- Fe₃ZnSn₂ [#191]: ML-r2SCAN meta-GGA stiffness matrix element C44 43 GPa
- ScV₂In₃Se₈ [#8]: ML-r2SCAN+rVV10 stiffness matrix element C44 29 GPa
- Y₆CrGe [#123]: ML-r2SCAN meta-GGA stiffness matrix element C44 39 GPa
- La₅Se₆ [#12]: ML-r2SCAN+rVV10 stiffness matrix element C44 42 GPa
- Y₂Ni₃MgSi₄ [#115]: ML-r2SCAN meta-GGA stiffness matrix element C44 87 GPa
- Zn₂Ti₃O₈ [#166]: ML-r2SCAN meta-GGA stiffness matrix element C44 39 GPa
- C₁₂H₁₄N₂O [#4]: ML-r2SCAN+rVV10 stiffness matrix element C44 6 GPa
- Mn₃GeSe₂S₂ [#42]: ML-r2SCAN meta-GGA stiffness matrix element C44 22 GPa
- MoTcBr₇ [#166]: ML-r2SCAN+rVV10 stiffness matrix element C44 6 GPa
- YCu₃Al₄O₁₂ [#204]: ML-r2SCAN+U stiffness matrix element C44 148 GPa
- La₂Hf₂Zn₄CoAu₄ [#115]: ML-r2SCAN meta-GGA stiffness matrix element C44 33 GPa
- Sr2SbO2(PO4) [P21]: ML-r2SCAN meta-GGA stiffness matrix element C44 26 GPa